Ta on W's site in Hf3WN6 [R3] was studied in ML-r2SCAN with HSE06 band edges (remark: further charges may be stable), where its ε(+1/0) − Ev equals 0.16 eV.
Within ML-r2SCAN, Sr2MgZnO4 [Cm] is found to have a me* of 0.41 m_0.